Estimates for ideal, clean interfaces

Within ML-estimated r2SCAN+rVV10, an AlGaN2(010) (Pmc21) [wurtzite (10-10)]/Th2N2Te(103) (I4/mmm) stack is found to have a work of separation of 1.3 J/m².
R-3m Sr2NI(10-14) on Pnma PbCl2(001) was studied in ML-estimated r2SCAN+rVV10, where its work of separation equals 0.5 J/m².
P63/mmc TiSe(10-10) on Pm-3n Nb3Sn(100) was studied in ML-estimated r2SCAN+rVV10, where its work of separation equals 2.3 J/m².
a MnIr(101) (P4/mmm)/TmTl(111) (Pm-3m) stack was studied in ML-estimated r2SCAN+rVV10, where its work of separation equals 2.9 J/m².
Within ML-estimated r2SCAN+rVV10, P63mc CdSe(11-20) on Ama2 Sr2GeSe4(010) is found to have a work of separation of 0.5 J/m².
Within ML-estimated r2SCAN+rVV10, a Ni(111) (Fm-3m)/PrMg2(111) (Fd-3m) stack is found to have a work of separation of 3.2 J/m².
Within ML-estimated r2SCAN+rVV10, a PdAs2(100) (Pa-3)/InTe(110) (Fm-3m) stack is found to have a work of separation of 0.9 J/m².
an AuZn(100) (Pm-3m)/TiH2(112) (I4/mmm) stack was studied in ML-estimated r2SCAN+rVV10, where its work of separation equals 2.3 J/m².
a TaS2(0001) (P63/mmc)/BiInO3(100) (Pna21) stack was studied in ML-estimated r2SCAN+rVV10 (remark: this method failed a lab check: work of separation), where its work of separation equals 0.5 J/m².
Within ML-estimated r2SCAN+rVV10, Ni(001) in contact with CdF2(110) (remark: this method failed a lab check: a work of adhesion's change between two substrates) is found to have a work of separation of 1.4 J/m².
a Cu(100) (Fm-3m)/CdTe(100) (F-43m) stack was studied in ML-estimated r2SCAN+rVV10 (remark: this method failed a lab check: work of separation), where its work of separation equals 1.2 J/m².
Within ML-estimated r2SCAN+rVV10, a LaP(100) (Fm-3m)/Sb2Se3(100) (Pnma) stack is found to have a work of separation of 0.4 J/m².
an Ag3Sn(001) (Pmmn)/NaInSe2(01-12) (R-3m) stack was studied in ML-estimated r2SCAN+rVV10 (remark: this method failed a lab check: work of separation), where its work of separation equals 0.5 J/m².
Within ML-estimated r2SCAN+rVV10, a CuAu3(111) (Pm-3m)/ZnPdF6(0001) (R-3) stack (remark: this method failed a lab check: work of separation) is found to have a work of separation of 1.4 J/m².
Within ML-estimated r2SCAN+rVV10, an Ir(100) (Fm-3m)/Sr2In2O5(100) (Ima2) stack (remark: this method failed a lab check: work of separation) is found to have a work of separation of 2.6 J/m².
a B6O(0001) (R-3m)/Cu2O(111) (Pn-3m) stack was studied in ML-estimated r2SCAN+rVV10, where its work of separation equals 2.9 J/m².
Within ML-estimated r2SCAN+rVV10, a Mo3Al2C(100) (P4132)/Ag2BaGeS4(001) (I-42m) stack (remark: this method failed a lab check: work of separation) is found to have a work of separation of 2.2 J/m².
Within ML-estimated r2SCAN+rVV10, CuPd(110) in contact with NiSi(210) (remark: this method has passed no lab check, and failed one on pairs that react) is found to have a work of separation of 3.5 J/m².
a PdCu3(100) (Pm-3m)/Pd4S(001) (P-421c) stack was studied in ML-estimated r2SCAN+rVV10, where its work of separation equals 3.7 J/m².
Within ML-estimated r2SCAN+rVV10, Pm-3m TiTc(100) on I-4 Cu2ZnSnS4(001) (remark: this method failed a lab check: work of separation) is found to have a work of separation of 3.3 J/m².
Within ML-estimated r2SCAN+rVV10, a Rh(111) (Fm-3m)/RuAl2(001) (Fddd) stack (remark: this method failed a lab check: work of separation) is found to have a work of separation of 5 J/m².
Pm-3m SrZrO3(110) on C2/m Ga2O3(100) was studied in ML-estimated r2SCAN+rVV10, where its work of separation equals 1.1 J/m².
Within ML-estimated r2SCAN+rVV10, Sr(001) in contact with ε-TaN-type TaN(11−20) (remark: this method has passed no lab check, and failed one on pairs that react) is found to have a work of separation of 1.9 J/m².
a LaRu2(100) (Fd-3m)/RuAl2(001) (Fddd) stack was studied in ML-estimated r2SCAN+rVV10 (remark: this method failed a lab check: work of separation), where its work of separation equals 3 J/m².